In place of calculations or measurements, all entries below give a machine-learned model's estimate of what the named method would yield. Some random noise has been added.

Based on ML-estimated HSE06, the pair binding energy for a substitutional Pd atom paired with Ru at an interstitial site at nearest-neighbour distance in Ge (Fd-3m) (remark: all defects neutral) is estimated at 1.45 eV.
The interstitial trapping energy for a complex of one vacancy and two Be on adjoining lattice sites in Si (Fd-3m) after capturing one S atom in an interstitial position (remark: all defects neutral), according to ML-estimated HSE06, is 6.36 eV.
ML-estimated HSE06 | a dopant-vacancy complex of composition S3V in Si with the Na interstitial attached | interstitial binding energy (relative to the existing neutral cluster and a distant neutral interstitial, positive if bound) | about 3.0 eV
ML-estimated HSE06 predicts the association energy (energy released on pairing, with all species neutral) for a defect pair in SiGe, ordered as zinc blende (the real alloy is random) with interstitial Ru next to the In-on-Ge substitution to be 1.0 eV.
The defect-pair binding energy for a substitutional Sb atom and substitutional Co on the Si site side by side in silicon (remark: all defects neutral), according to ML-estimated HSE06, is 1.97 eV.
With the ML-estimated HSE06 functional, the neutral-pair binding energy (positive when the pair is more stable than its separate neutral parts) for Hf on the Ge sublattice and a single Mo interstitial in adjacent positions in the Ge (Fd-3m) lattice works out to 1.67 eV.
When the nearest-neighbour configuration of Ag occupying one Ge site and substitutional Cr on the Si site in SiGe (F-43m) is treated with ML-estimated HSE06, the binding energy (separated minus paired, all defects neutral) is 0.41 eV.
Entry for an interstitial Co atom immediately neighbouring interstitial Ni in silicon: ML-estimated HSE06 defect binding energy (pair and separate parts all uncharged, positive means bound) = 0.89 eV.
The ML-estimated HSE06 value of the binding energy (energy released when two neutral defects form a neutral pair) for Ta at a site normally held by Si next to a single B interstitial in SiGe, ordered as zinc blende (the real alloy is random) is 2.20 eV.
ML-estimated HSE06 overall binding energy for the dopant-decorated vacancy Al2CV in Ge (remark: all defects neutral): 0.9 eV.
The short answer is that the ML-estimated HSE06 pairwise binding energy for In on the Ge sublattice paired with an interstitial Nb atom at nearest-neighbour distance in SiGe, ordered as zinc blende (the real alloy is random) (remark: all defects neutral) is 1.9 eV.
The pair stabilization energy (energy saved by combining two neutral defects into a neutral complex) for SiGe, ordered as zinc blende (the real alloy is random) containing an interstitial Cr atom and substitutional Pd on the Ge site as nearest neighbours, according to ML-estimated HSE06, is 1.83 eV.
In this work, the interstitial trapping energy for the Cu interstitial attached to a complex of one vacancy and four S on adjoining lattice sites in germanium (remark: all defects neutral) at the ML-estimated HSE06 level is 1.8 eV.
In the case of a single H atom replacing Si next to substitutional Hf on the Ge site in SiGe, the neutral complex binding energy from ML-estimated HSE06 is 2.27 eV.
The ML-estimated HSE06 prediction for the neutral-pair binding energy (positive when the pair is more stable than its separate neutral parts) of Br on the Si sublattice immediately neighbouring the Sr-on-Si substitution in SiGe (F-43m) is about 1.7 eV.
ML-estimated HSE06 | a single Cr interstitial adjacent to Sn on the Ge sublattice in SiGe, ordered as zinc blende (the real alloy is random) | neutral binding energy (referenced to the two isolated neutral defects, positive if pairing is favoured) | 0.2 eV
